# Neural-network predictions

We ran ML-r2SCAN + spin-orbit coupling on SrAgScS3 (P42/m) and found that its valence spin splitting coefficient α is 0.0000 eV Å.
We ran ML-r2SCAN + spin-orbit coupling on K8Al2O7 (Pa-3) and found that its valence spin splitting coefficient α is 0.0000 eV Å.
When Rb₄S₄Sn (P4₂/nmc) is calculated with ML-r2SCAN + spin-orbit coupling, the valence spin splitting coefficient α is 0.0000 eV Å.
When Sr10Te3Se3O28 (Cmce) is calculated with ML-r2SCAN + spin-orbit coupling, the valence spin splitting coefficient α is 0.0000 eV Å.